Approximate values from a learned model (not calculations):

ML-r²SCAN run on O14Sc7Y3 (Amm2), (0 1 0) surface finished: surface energy γ = 1.39 J m-2